Approximate values: calculated results with some random noise added.

The approximate r2SCAN with HSE06 band edges data give the hole barrier for Pd$_5$B$_2$ on a ZnO(10$\bar{1}$0) substrate (remark: this method failed its lab check) as 2.7 eV.
The short answer is that the approximate r2SCAN+rVV10 work of separation for I4/mcm CuAl2(110) on F-43m SiC(110) (remark: this method failed a lab check: work of separation) is about 2.42 J/m².
Next is Zn0.3125Mg0.6875S0.0625Te0.9375/CdTe on CdTe(001), where approximate HSE06 with spin–orbit coupling puts the electron barrier from the first layer into the second at about -0.96 eV.
Entry for interstitial O next to interstitial O in InGaZnO4 (P2/m, an ordered alloy): approximate HSE06 binding energy (positive if they attract) (Fermi level at mid-gap) = -0.84 eV.
The binding energy (positive if they attract) (between neutral defects) obtained with approximate HSE06 for a Nb-for-Hf substitution next to a missing O atom in monoclinic HfO$_2$ is about 0.6 eV.
Modelling diffusion of interstitial vanadium in bulk 2H-MoS$_2$ (P6$_3$/mmc, +2 charge state, unpaired electrons: 3) (remark: r2SCAN's barrier changed by -0.14 eV from the smaller supercell to the larger, so it may not be converged in the cell's size) with approximate r2SCAN, one finds that the migration barrier (within the (0 0 1) plane) is 1.47 eV.
The predicted electron barrier from the first layer into the second for the In$_{0.8125}$Al$_{0.1875}$As$_{0.375}$P$_{0.625}$/In$_{0.4375}$Al$_{0.5}$Ga$_{0.0625}$As heterojunction, strained to InP (110), using approximate HSE06 with spin–orbit coupling, is 0.05 eV.
